Surrogate-model predictions

estimated r2SCAN+rVV10 predicts that the TaN(11$\bar{2}$0) [P$\bar{6}$m2]/PdGe(101) interface has a work of separation of 2.8 J m-2.
estimated r2SCAN+rVV10 gives the Ta(110)/SiO$_{2}$(101) [I$\bar{4}$2d] interface (remark: this method failed a lab check: work of separation) a work of separation of 2.67 J m-2.
estimated r2SCAN+rVV10 predicts that P42/mnm SnO2(100) on I4mm BaSrTi2O6(100) [perovskite (110)] has a work of separation of 2.01 J m-2.
estimated r2SCAN+rVV10 predicts that Fm-3m Au(100) on Pm-3m TiRu(110) has a work of separation of 3.64 J m-2.
estimated r2SCAN+rVV10 gives the Ti$_{3}$AlC$_{2}$(0001)/CaTi$_{2}$O$_{4}$(021) interface a work of separation of 3.26 J m-2.
estimated r2SCAN+rVV10 predicts that the V$_{2}$C(010)/YB$_{2}$(11$\bar{2}$0) interface has a work of separation of 3.97 J m-2.
estimated r2SCAN+rVV10 predicts that the Ni$_{3}$N(0001)/Nb(110) interface has a work of separation of 5.44 J m-2.
estimated r2SCAN+rVV10 gives Nb$_{2}$O$_{5}$(111) (B-type pentoxide structure) with a CoAl(110) overlayer (remark: this method failed a lab check: a work of adhesion's change between two substrates) a work of separation of 1.35 J m-2.
estimated r2SCAN+rVV10 gives the Pb(110)/Ba$_{2}$ZnSb$_{2}$(010) interface (remark: this method failed a lab check: work of separation) a work of separation of 0.69 J m-2.
estimated r2SCAN+rVV10 gives TiO$_{2}$(001) (anatase structure) with a CuPd(110) overlayer (remark: this method failed a lab check: a work of adhesion's change between two substrates) a work of separation of 1.18 J m-2.
estimated r2SCAN+rVV10 gives Im-3m Fe(111) on P-62m CaAgP(0001) (remark: this method failed a lab check: work of separation) a work of separation of 1.65 J m-2.
estimated r2SCAN+rVV10 predicts that the Ti$_{6}$Ge$_{5}$(011)/LaSeF(10$\bar{1}$0) interface (remark: this method failed a lab check: work of separation) has a work of separation of 0.89 J m-2.
estimated r2SCAN+rVV10 gives the IrO$_{2}$(110)/CoSi$_{2}$(111) interface a work of separation of 3.19 J m-2.
estimated r2SCAN+rVV10 gives C2/c Ba2ZnO3(001) on I4/mmm Bi2O2Se(103) a work of separation of 1.02 J m-2.
estimated r2SCAN+rVV10 gives the RuAl(100)/Nb$_{2}$Se$_{3}$(10$\bar{1}$) interface a work of separation of 2.53 J m-2.
estimated r2SCAN+rVV10 predicts that the NdSe(100)/LiCl(100) interface (remark: this method failed a lab check: work of separation) has a work of separation of 0.4 J m-2.
estimated r2SCAN+rVV10 gives the Mo$_{3}$B$_{2}$(201)/In(101) interface a work of separation of 2.38 J m-2.
estimated r2SCAN+rVV10 predicts that the PtSi(101)/PbF$_{2}$(111) interface (remark: this method failed a lab check: work of separation) has a work of separation of 0.7 J m-2.
estimated r2SCAN+rVV10 predicts that Li$_{2}$CO$_{3}$(001) (zabuyelite structure) with an AgMg(110) overlayer (remark: this method failed a lab check: a work of adhesion's change between two substrates) has a work of separation of 0.43 J m-2.
estimated r2SCAN+rVV10 gives P-3m1 MgBe2N2(0001) on P2/c ScNbO4(010) a work of separation of 0.89 J m-2.
estimated r2SCAN+rVV10 predicts that Pm-3m TlBr(110) on Pnma Ca3AsN(100) has a work of separation of 0.97 J m-2.
estimated r2SCAN+rVV10 predicts that Fm-3m ThP(100) on R-3c InF3(11-20) (remark: this method failed a lab check: work of separation) has a work of separation of 2.11 J m-2.
estimated r2SCAN+rVV10 gives the WTe$_{2}$(001)/cubic GeTe(111) interface (remark: this method failed a lab check: work of separation) a work of separation of 0.3 J m-2.
estimated r2SCAN+rVV10 predicts that the Nb$_{3}$Sn(110)/Cs(110) interface has a work of separation of 0.96 J m-2.
estimated r2SCAN+rVV10 gives R-3m Sb(0001) on P6/mmm TiB2(10-11) a work of separation of 1.1 J m-2.
estimated r2SCAN+rVV10 predicts that P-3m1 Sc2C(01-11) on I4/mcm CsN3(101) (remark: this method failed a lab check: work of separation) has a work of separation of 1.01 J m-2.
estimated r2SCAN+rVV10 predicts that Pbca PdS2(001) on Pm-3m KMgF3(100) has a work of separation of 0.45 J m-2.
estimated r2SCAN+rVV10 predicts that the rhombohedral InSe(0001)/Sm$_{2}$O$_{2}$S(0001) interface has a work of separation of 0.41 J m-2.
estimated r2SCAN+rVV10 predicts that the SrCN$_{2}$(01$\bar{1}$2)/AlGaAs$_{2}$(001) [zincblende (100)] interface has a work of separation of 0.79 J m-2.
estimated r2SCAN+rVV10 predicts that Fm-3m ScN(100) on Fm-3m CaTe(100) has a work of separation of 0.43 J m-2.
estimated r2SCAN+rVV10 gives the LaPd$_{3}$(100)/Ni$_{3}$P(110) interface a work of separation of 3.1 J m-2.
estimated r2SCAN+rVV10 predicts that the Y$_{3}$Ge$_{4}$(001)/CaP(10$\bar{1}$0) interface (remark: this method failed a lab check: work of separation) has a work of separation of 1.33 J m-2.